A fitted model's guesses for known or invented materials (not calculations).

Cd2GeSnP4 in I-4, C on P's site, in the growth that favours it most / ML-r2SCAN with HSE06 band edges (remark: further charges may be stable) / ΔH_f (E_F = E_VBM + E_g/2) 2.60 eV
Cd2InBi5 in Cm, (010) surface / ML-r2SCAN+rVV10 / surface energy γ 0.47 J m-2
CaZrPd6B(11-20) surface in R3m / ML-r2SCAN meta-GGA / work function Φ 4.11 eV
Mg3AgGa3Ge2 in P-62m / ML-r2SCAN meta-GGA / K_0 68 GPa
MoIr on 3C-SiC(110) / ML-r2SCAN with HSE06 band edges (remark: this method failed a lab check) / barrier height Φ_Bn 0.69 eV
YMgScSe2S2 in C2/c / ML-r2SCAN meta-GGA / shear modulus G 35.2 GPa
ErAu2Al3 in C2/m, (11-3) surface / ML-RPBE / DFT-RPBE adsorption energy E_ads of O -1.94 eV
amorphous Si21Se79 / ML-r2SCAN+D3 (remark: a learned potential made the glass) / predicted electronic band gap ignoring tail states 1.97 eV
a-Fe0.46W0.36Sc0.18 / ML-r2SCAN meta-GGA (remark: a learned potential made the glass) / density ρ 10.84 g cm⁻³
Sc2RhSnC in P4/mmm / ML-HSE06 hybrid DFT / predicted band gap 0.00 eV
Ti3Ta2Ir3O in P6_3/mcm / ML-HSE06 hybrid DFT / predicted band gap 0.00 eV
double-layer CrCu2Se4 / ML-r2SCAN+rVV10 (remark: this method failed a lab check) / work of separation W_sep 0.354 J m-2